Values estimated by a neural network for real and hypothetical materials (not first-principles results)

* (010)-oriented strontium oxide surface (Cmcm, no. 63), from the bulk band edges: ML-r2SCAN+rVV10 E_vac − E_VBM 3.65 eV
* AgK2Pd2 (Immm, no. 71): ML-r2SCAN+rVV10 predicted bandgap energy 0.00 eV
* Ti2NiGe2 (C2/m): ML-DFT-r2SCAN rigidity modulus 70 GPa
* Ba2LuO6Y (Fm-3m, no. 225): ML-DFT-HSE06 predicted bandgap energy 0.06 eV
* non-crystalline silicon yttrium oxide (Y/(Si+Y) = 0.07): ML-DFT-r2SCAN (remark: a learned potential made the glass) form. energy -2.97 eV atom⁻¹
* P6_222 TaGe2(0001)/P4_2/mnm SnO2(101) junction, lattice match 2: ML-r2SCAN+rVV10 (remark: this method failed a lab check) ideal work of separation 2.43 J/m2
* CoSi2(111)/α-In2Se3 monolayer (octahedral In down): ML-r2SCAN+rVV10 ideal work of separation (unrelaxed) 1.21 J/m2
* CCu3O9Sr4 (Imm2, no. 44): ML-r2SCAN+U predicted bandgap energy 0.70 eV
* Ca2HoMoO6 (P2_1/c, no. 14): ML-r2SCAN+U and HSE06 static dielectric constant ε_0 30.1
* RbScSe2 (I4/mcm, no. 140): ML-r2SCAN+rVV10 predicted bandgap energy 2.33 eV
* Fd-3m MgAl2O4(100)/P4_12_12 SiO2(100) interface: ML-r2SCAN+rVV10 with HSE06 band edges valence band offset ΔE_v (positive if lower in the substrate) 0.60 eV
* (114)-oriented HfRh2 surface (I4_1/amd, no. 141): ML-DFT-r2SCAN work function Φ 4.51 eV
* In0.75Ga0.25As0.5625P0.4375/In0.875Ga0.125P on InP(001): ML-HSE06 with spin–orbit coupling (remark: this method failed a lab check) valence band offset ΔE_v (positive if lower in the second layer) 0.24 eV
* CsGaSe3 (P2_1/c, no. 14): ML-DFT-r2SCAN (remark: without LO-TO splitting) highest Γ-point phonon frequency 306 cm^-1
* (10-1)-oriented LaRhSe3 surface (P2_1/m, no. 11), from the bulk band edges: ML-DFT-HSE06 E_vac − E_VBM 5.13 eV
* C16H15NO5 (P2_1, no. 4): ML-DFT-r2SCAN clamped-ion permittivity ε_∞ computed with the r2SCAN functional 2.84